formula  symmetry  functional  energy of cohesion [eV per atom]
CaMg8Zn3Te12  P1  ML-r2SCAN+rVV10  3.08
orthorhombic Nb2Ni3Au2 intermetallic  Cmmm  ML-r2SCAN  4.97
Ti2RhZn2  C2/m  ML-r2SCAN  3.94
hexagonal Sr2O2Y  P63/m  ML-r2SCAN  5.12
BaSr2MgCdPo5  P-3m1  ML-r2SCAN+rVV10  3.35
Ge12As8Se9S3  P21/m  ML-r2SCAN+rVV10  3.54
tetragonal sodium hexafluoroindate (Na3InF6)  P42/mcm  ML-r2SCAN+rVV10  4.06
triclinic Sr7SiP2PdN3  P1  ML-r2SCAN+rVV10  4.21
MgGaRhO4  P4122  ML-r2SCAN  5.01
hexagonal Fr2HgBr2Cl2  P63/mmc  ML-r2SCAN+rVV10  2.74
trigonal potassium sodium osmium fluoride (KNaOsF6)  P312  ML-r2SCAN  4.17
RbScTe2  R-3m  ML-r2SCAN+rVV10  3.98
tetragonal K5CuO2Te  P4/mmm  ML-r2SCAN  3.04
Ta8ScS  Pmma  ML-r2SCAN  7.34
orthorhombic Sc3Cd2Al intermetallic  Cmmm  ML-r2SCAN+rVV10  3.52
orthorhombic Sr6PtAu5 intermetallic  Cmmm  ML-r2SCAN  3.58
rhombohedral Ca14Tb7Y2ScAs16Au16  R-3m  ML-r2SCAN  4.26
BiGaO3  Pnma  ML-r2SCAN+rVV10  4.57
Ca2VWO6  P21/c  ML-r2SCAN  6.25
monoclinic Ca4Ir2Cu3 intermetallic  C2/m  ML-r2SCAN  4.02
trigonal K2La4Se2S2O19  P3m1  ML-r2SCAN  5.16
triclinic PbZrO2F4  P-1  ML-r2SCAN  5.12
tetragonal MgB2S4  I-4  ML-r2SCAN+rVV10  4.58
monoclinic vanadium palladium gallium germanide (V5Pd10Ga4Ge)  P21/m  ML-r2SCAN  4.45